Estimated by a model fitted to DFT

[estimated HSE06] beta-Ga2O3 (C2/m), substitutional Al on the Ga sublattice paired with a Si_O substitution: complex binding energy, Al_Ga(0) + Si_O(-2) → Al_Ga–Si_O(-2) = -0.27 eV
[ML-predicted HSE06] wurtzite AlN, interstitial Cr next to interstitial Na: pair binding energy at total charge +4 = -1.24 eV
[ML-HSE06] hexagonal La2O3, Cl_O-H_i pair (remark: shallow levels aren't counted): -1/-2 level relative to the VBM = 5.17 eV
[ML-predicted HSE06] 4H-SiC, Lu on C's site next to Sc on Si's site (remark: shallow levels aren't counted): ε(+2/+1) measured down from the conduction band edge = 2.33 eV